Machine-learning estimates, not calculations

With surrogate HSE06, we obtain for the nearest-neighbour pair of Mg substituting for Zr and an interstitial O atom in monoclinic ZrO2 (P21/c) a pair binding energy (Mg_Zr(-2) + O_i(0) → Mg_Zr–O_i(-2)) of 0.47 eV.

With ML-HSE06, we obtain for a Cu interstitial beside Na replacing a Ga atom in wurtzite GaN (P63mc) (remark: shallow levels aren't counted) a +1/0 ionization level above the VBM of 0.62 eV.

With estimated HSE06, we obtain for the first-neighbour pair formed by La occupying one Hf site and one Re atom in place of a host Hf atom in monoclinic HfO2 (remark: shallow levels aren't counted) a ε(-2/-3) above the valence band maximum of 5.26 eV.

With ML-HSE06, we obtain for a single K interstitial next to the F_i defect in α-Al2O3 a binding energy of the complex formed via F_i(-1) + K_i(-1) → F_i–K_i(-2) of 0.31 eV.

With ML-HSE06, we obtain for an In_Si substitution beside silver substituting for silicon in diamond cubic Si (remark: shallow levels aren't counted) a ε(0/-1) measured down from the conduction band edge of 0.47 eV.

With ML-estimated HSE06, we obtain for Bi replacing a Si atom paired with P on the C site in 4H-SiC a binding energy with the Fermi level at the valence band's top of -0.66 eV.

With ML-predicted HSE06, we obtain for interstitially diffusing C [-2] in zircon, ZrSiO4 a rate-limiting migration barrier of 1.54 eV.

With ML-HSE06, we obtain for the Lu-on-C substitution directly beside H at an interstitial site in cubic diamond (C) (remark: shallow levels aren't counted) a ε(+2/+1) measured down from the conduction band edge of 4.86 eV.

Calculations on migration of interstitial I in La2O3 (P-3m1) (hexagonal, charge +3) with ML-r2SCAN yield a rate-limiting migration barrier of 1.64 eV.

With surrogate HSE06, we obtain for substitutional Lu on the Zn sublattice next to an extra, interstitial N atom in zinc-blende ZnTe (remark: shallow levels aren't counted) a +1/0 thermodynamic level (from VBM) of 0.11 eV.

With surrogate HSE06, we obtain for the nearest-neighbour pair of the P-on-Ga substitution and the Lu_Ga substitutional defect in zinc-blende GaAs a binding energy of the neutral pair of 0.32 eV.

With ML-estimated HSE06, we obtain for a nearest-neighbor pair of Br substituting for O and an Al atom occupying a Zn site in wurtzite ZnO a binding energy with pair and constituents neutral of -0.83 eV.

Calculations on P in place of one B atom paired with interstitial H in BN (F-43m) with estimated HSE06 (remark: shallow levels aren't counted) yield a transition level above valence band (+3/+1) of 1.63 eV.

Calculations on S_O + V_O complex with charge +2 in rutile GeO2 with estimated r2SCAN yield a migration barrier of 2.58 eV.

With surrogate HSE06, we obtain for the Ta-on-W substitution immediately neighbouring the O_i defect in 2H-WSe2 a binding energy (positive if they attract) (Ta_W(-1) + O_i(0) + h⁺ → Ta_W–O_i(0)) of 0.39 eV.

Calculations on Ag on Al's site next to Mg on Al's site in wurtzite AlN with ML-HSE06 yield a binding energy (attraction positive) for Ag_Al(-1) + Mg_Al(-1) → Ag_Al–Mg_Al(-2) of -0.26 eV.